# Learned estimates of DFT results for possibly hypothetical materials (not first-principles results)

| compound | symmetry | theory | remark | result |
|---|---|---|---|---|
| Li3InO3 | P-1 | ML-HSE06 | - | estimated minimum direct band gap with spin-orbit coupling 4.17 eV |
| CaPt6Zn | P4/mmm | ML-r²SCAN | - | spectral reflectance R(λ) at 450 nm 60.7 % |
| SrLa2Y2In6Co5 | I4/mcm | ML-r²SCAN | - | Fermi-level density of states 0.530 per eV per atom |
| Ba2SrHgSe4 | P2/m | ML-r2SCAN+rVV10 shifted to the HSE06 gap | - | direct optical absorption coefficient α at λ = 589 nm 1.1 per μm |
| Au3InSb2 | Cmcm | ML-r2SCAN+rVV10 | - | net magnetic moment μ 0.000 μB/atom |
| Sr9Mg2Al18Zn | P1 | ML-r²SCAN | probably metallic, and in good metals electrons carry most of the heat | theoretical minimum κL 0.760 W/(m K) |
| Ra2CdGa2Mo2O8 | P63/mmc | ML-r²SCAN | - | maximum local moment m_max 1.00 Bohr magnetons |
| In4CoRh5 | P4/mmm | ML-r²SCAN | - | real part of the relative permittivity at 633 nm 0.1 |
| Al2RhIr3 | P6_3/mmc | ML-r²SCAN | - | cohesive energy of the solid 6.27 eV per atom |
| Au8Si2Bi | C2/m | ML-r²SCAN | - | second-order elastic constant C13 95 GPa |
| Mg4Pt2Ga5 | P2/m | ML-r²SCAN | - | Im ε_inter at ħω = 0.5 eV 134 |
| Mg4Co3Pt | I4/mmm | ML-r²SCAN | - | spectral reflectance R(λ) at 650 nm 64.6 % |